# Output of a DFT surrogate (not simulated directly)

| Crystal | Space group | Case | Functional | Remark | Result |
|---|---|---|---|---|---|
| Ca<sub>3</sub>ScIn<sub>8</sub> | P3m1 | - | ML-r²SCAN | - | ħω_p,min 3.6 eV |
| Ca<sub>3</sub>Ge<sub>2</sub>As | Cmmm | - | ML-r²SCAN | - | reflectance (λ = 550 nm) 48 % |
| Gd<sub>2</sub>Pt<sub>2</sub>O<sub>7</sub> | Fd-3m | for T = 300 K | ML-r²SCAN | - | phonon frequency at which cumulative κ<sub>lat</sub> reaches 50% of the total 55 cm-1 |
| Li<sub>2</sub>ZnF<sub>8</sub> | P2<sub>1</sub>/c | - | ML-r²SCAN | - | r2SCAN gap without SOC 1.5 eV |
| NiRu4Al5 | P4/mmm | - | ML-r²SCAN | - | reflectance (λ = 633 nm) 46 % |
| Ga8Fe2BPt4 | Imm2 | - | ML-r²SCAN | - | interband contribution to ε<sub>2</sub> at 1.25 eV 32 |
| Ca<sub>2</sub>P<sub>2</sub>O<sub>6</sub> | P2<sub>1</sub>/c | - | ML-r²SCAN | - | phonon contribution to the Helmholtz free energy (T = 50 K) 84 meV/atom |
| Sc4CoPt3 | Pmm2 | - | ML-r²SCAN | - | 44 component of the elastic stiffness tensor in Voigt notation 48 GPa |
| La6Cu3Cl5 | C2/m | - | ML-r²SCAN | - | modulus of elasticity in tension 47 GPa |
| Bi2NbO4 | P21/c | - | ML-r2SCAN+U+rVV10 | - | volume per atom 17 Å^3/atom |
| Cs2NbNi2As6Pd4 | F-43m | - | ML-r²SCAN | - | lowest bulk plasmon energy 13 eV |
| Sr2ScAlO5 | Ima2 | - | ML-HSE | - | ρ 4.4 g/cm^3 |
| PbF<sub>4</sub> | Fdd2 | - | ML-r²SCAN | - | Debye temperature from the mean lattice vibrational frequency 476 K |
| Li4Y3Mg4ScSe12 | Cmcm | - | ML-r2SCAN+rVV10 shifted to the HSE06 gap | - | α<sub>direct</sub> at λ = 589 nm 0 per μm |
| Si | P6<sub>3</sub>/mmc | Ga at a substitutional site | ML-DD-RSH-CAM | further charges may be stable | E<sub>c</sub> − ε(0/-1) 0.9 eV |
| AgCu<sub>2</sub>SbS<sub>4</sub> | I-42m | - | ML-r²SCAN | - | spin polarization ratio at the Fermi level 15 % |
| La<sub>2</sub>Au<sub>4</sub>VGe<sub>3</sub> | P-4m2 | - | ML-r²SCAN | - | reflectance (λ = 633 nm) 52 % |
| Cd(OH)Cl | P6<sub>3</sub>mc | - | ML-r²SCAN | - | r2SCAN gap without SOC 3.1 eV |
| P21/c ZnAs2(100) on F-43m GaAs(110) | - | - | ML-r2SCAN+rVV10 with HSE06 band edges | - | band offset CBM(ZnAs<sub>2</sub>) − CBM(GaAs) -0.2 eV |
| Sn(NO<sub>3</sub>)<sub>2</sub> | P2<sub>1</sub>/c | - | ML-r²SCAN | - | phonon contribution to the Helmholtz free energy (T = 600 K) -19 meV/atom |
| TlO<sub>2</sub> | P2<sub>1</sub>/c | - | ML-r²SCAN | - | K/μ 3.2 |
| Y4GaZrS4 | I4/m | - | ML-GGA-PBEsol | - | ρ 5.1 g/cm^3 |
| Y3Au2Zr7 | Cmmm | - | ML-r²SCAN | - | rms band velocity at the Fermi level 2.4 ×10⁵ m/s |
| ErCo3Ga2 | P6/mmm | - | ML-r²SCAN | - | universal anisotropy 0.10 |
| KAgZrSeS<sub>2</sub> | P2<sub>1</sub>/m | for T = 300 K | ML-r²SCAN | - | phonon frequency at which cumulative κ<sub>lat</sub> reaches 90% of the total 136 cm-1 |
| MgGeSe<sub>2</sub> | P3m1 | for T = 300 K | ML-r2SCAN+rVV10 | - | four-phonon scattering as a percentage of all scattering of heat-carrying phonons 11 |
| Sr3AlGaSi2 | Imm2 | - | ML-r²SCAN | - | interband contribution to ε<sub>2</sub> at 5 eV 6.2 |
| CaBe5N4 | I-4 | - | ML-DD-r2SCANH | - | DD-r2SCANH minimum direct gap minus fundamental gap 0.44 eV |
| Ta<sub>2</sub>TiCo<sub>6</sub>O<sub>13</sub> | Cc | - | ML-r2SCAN+U shifted to the HSE06 gap | - | photon energy at which the direct absorption coefficient reaches 10 μm⁻¹ 4.1 eV |
| Zr<sub>4</sub>OC<sub>3</sub> | Cmmm | - | ML-r²SCAN | - | longitudinal acoustic velocity 8.1 km/s |
| Y2NiGe3 | P6/mmm | - | ML-r²SCAN | - | ⟨ε<sub>2</sub>^inter⟩ (800–2500 nm) 18 |